A fitted model's guesses for known or invented materials (not simulated directly)

Calculations on UZr3C4 (I4132) with ML-r²SCAN, quasi-harmonic to first order yield an average linear CTE at room temperature (r2SCAN) of 6.0 ×10⁻⁶ K⁻¹.
Calculations on Sr₃Ni₂P₃ (Cmcm) with ML-DFT (r2SCAN) yield a direction-averaged coefficient of linear thermal expansion (CLTE) at room temperature of 14.2 ×10⁻⁶ K⁻¹.
Calculations on Ti₂Au₄C₅ (R3̄m) with ML-r²SCAN, quasi-harmonic to first order yield an average linear CTE at room temperature (r2SCAN) of 10.5 ×10⁻⁶ K⁻¹.
With ML-r²SCAN, quasi-harmonic to first order, we obtain for GeSn (F-43m) an average linear CTE at room temperature (r2SCAN) of 6.2 ×10⁻⁶ K⁻¹.
With ML-DFT (r2SCAN), we obtain for SrBe₄O₅ (Pnna) a direction-averaged coefficient of linear thermal expansion (CLTE) at room temperature of 8.1 ×10⁻⁶ K⁻¹.
Calculations on Mg₂Fe₇Co₇Ge₁₅ (C2/c) with ML-r²SCAN, quasi-harmonic to first order yield an average linear CTE at room temperature (r2SCAN) of 13.2 ×10⁻⁶ K⁻¹.
With ML-r²SCAN, quasi-harmonic to first order, we obtain for Na₄U₂TeWO₁₄ (Imma) an average linear CTE at room temperature (r2SCAN) of 11.4 ×10⁻⁶ K⁻¹.
Calculations on TiWS (Immm) with ML-r²SCAN+rVV10, quasi-harmonic to first order yield an average linear CTE at room temperature (r2SCAN) of 7.7 ×10⁻⁶ K⁻¹.
With ML-r²SCAN, quasi-harmonic to first order, we obtain for Y2ThGeON4 (I4/mcm) an average linear CTE at room temperature (r2SCAN) of 9.3 ×10⁻⁶ K⁻¹.
Calculations on ScGeNbO₆ (Pnc2) with ML-r²SCAN, quasi-harmonic to first order yield an average linear CTE at room temperature (r2SCAN) of 5.7 ×10⁻⁶ K⁻¹.
With ML-DFT (r2SCAN), we obtain for Sr3HfSiSO10 (I41/amd) a direction-averaged coefficient of linear thermal expansion (CLTE) at room temperature of 8.5 ×10⁻⁶ K⁻¹.
With ML-r²SCAN+rVV10, quasi-harmonic to first order, we obtain for BeZn2Ge3TeP4 (P21) an average linear CTE at room temperature (r2SCAN) of 6.4 ×10⁻⁶ K⁻¹.
With ML-r²SCAN, quasi-harmonic to first order, we obtain for Ta₂WFe (P4/mmm) an average linear CTE at room temperature (r2SCAN) of 5.9 ×10⁻⁶ K⁻¹.
Calculations on HgP2 (P43212) with ML-r²SCAN, quasi-harmonic to first order yield an average linear CTE at room temperature (r2SCAN) of 8.2 ×10⁻⁶ K⁻¹.
With ML-DFT (r2SCAN), we obtain for TiTaAl (R3m) a direction-averaged coefficient of linear thermal expansion (CLTE) at room temperature of 7.3 ×10⁻⁶ K⁻¹.
With ML-DFT (r2SCAN), we obtain for Na₃Co₁₀CuSe₂S₁₆ (Cc) a direction-averaged coefficient of linear thermal expansion (CLTE) at room temperature of 10.7 ×10⁻⁶ K⁻¹.
Calculations on SrY₂ZnO₅ (Pnma) with ML-DFT (r2SCAN) yield a direction-averaged coefficient of linear thermal expansion (CLTE) at room temperature of 10.9 ×10⁻⁶ K⁻¹.
Calculations on Rh₃Au₂N₂ (P6₃/mmc) with ML-r²SCAN, quasi-harmonic to first order yield an average linear CTE at room temperature (r2SCAN) of 10.8 ×10⁻⁶ K⁻¹.
Calculations on TiTaAuBa (P-3m1) with ML-r²SCAN, quasi-harmonic to first order yield an average linear CTE at room temperature (r2SCAN) of 11.5 ×10⁻⁶ K⁻¹.
Calculations on Fe₂MnAl (P4mm) with ML-DFT (r2SCAN) yield a direction-averaged coefficient of linear thermal expansion (CLTE) at room temperature of 12.9 ×10⁻⁶ K⁻¹.
With ML-r²SCAN, quasi-harmonic to first order, we obtain for Ca₂La₂Zn₁₁In (Fmmm) an average linear CTE at room temperature (r2SCAN) of 18.8 ×10⁻⁶ K⁻¹.
With ML-r²SCAN, quasi-harmonic to first order, we obtain for ScHf₂C₃ (P3̄m1) an average linear CTE at room temperature (r2SCAN) of 6.1 ×10⁻⁶ K⁻¹.
Calculations on LuOs₂In₂ (I4/mmm) with ML-r²SCAN, quasi-harmonic to first order yield an average linear CTE at room temperature (r2SCAN) of 9.5 ×10⁻⁶ K⁻¹.
Calculations on Co₂Sn (Pnma) with ML-r²SCAN, quasi-harmonic to first order yield an average linear CTE at room temperature (r2SCAN) of 16.6 ×10⁻⁶ K⁻¹.
Calculations on Hf₆PtSn₂ (P6̄2m) with ML-DFT (r2SCAN) yield a direction-averaged coefficient of linear thermal expansion (CLTE) at room temperature of 8.4 ×10⁻⁶ K⁻¹.
Calculations on spinel Zn₂SiO₄ with ML-r²SCAN, quasi-harmonic to first order yield an average linear CTE at room temperature (r2SCAN) of 8.1 ×10⁻⁶ K⁻¹.
Calculations on La₃CoGa₃ (Cmm2) with ML-r²SCAN, quasi-harmonic to first order yield an average linear CTE at room temperature (r2SCAN) of 13.5 ×10⁻⁶ K⁻¹.
Calculations on Li₂YON (P3m1) with ML-DFT (r2SCAN) yield a direction-averaged coefficient of linear thermal expansion (CLTE) at room temperature of 13.5 ×10⁻⁶ K⁻¹.
Calculations on Li₂₆AgRu₉ (P6₃/mcm) with ML-r²SCAN+rVV10, quasi-harmonic to first order yield an average linear CTE at room temperature (r2SCAN) of 21.2 ×10⁻⁶ K⁻¹.
With ML-r²SCAN, quasi-harmonic to first order, we obtain for Ba₃Na₄Ag₂Sn₃Au (R3̄) an average linear CTE at room temperature (r2SCAN) of 24.1 ×10⁻⁶ K⁻¹.
Calculations on Ca₄In₃Ge₄ (C2/m) with ML-r²SCAN, quasi-harmonic to first order yield an average linear CTE at room temperature (r2SCAN) of 17.8 ×10⁻⁶ K⁻¹.
Calculations on Sr₂W₂N₅ (C2/m) with ML-r²SCAN, quasi-harmonic to first order yield an average linear CTE at room temperature (r2SCAN) of 7.7 ×10⁻⁶ K⁻¹.